Properties predicted by machine learning for possibly hypothetical materials (not first-principles results):

lithium ditungstate(001) (Cmce) by ML-r2SCAN => ionization potential 7.92 eV
Bi4Pd21Se17 (Pmm2) by ML-r²SCAN+rVV10 => formation energy -0.36 eV/atom
Al2O (P-3m1), (01-12) surface by ML-r²SCAN+rVV10 => work function 3.79 eV
KBiO2 (C2/c), (33-1) surface by ML-r²SCAN+rVV10 => ionization potential 4.05 eV
barium lutetium oxide BaLu2O4 (Pnma), Ir-for-O substitution by ML-r²SCAN with HSE06 band edges (remark: further charges may be stable) => transition level above valence band (+1/0) 2.16 eV
amorphous 49.7ZrO2-26.1HfO2-12.4P2O5-11.8Ga2O3 (mol%) by ML-r²SCAN+rVV10 (remark: a learned potential made the glass) => density 5.48 g/cm³
ZnMn2(BiO4)2 (C2/c) by ML-HSE06 => predicted band gap 2.42 eV
Nb2O5(001) (C2/c) covered by AlN(10-10) (P63mc) by ML-r²SCAN+rVV10 with HSE06 band edges => valence offset (film less substrate) 1.48 eV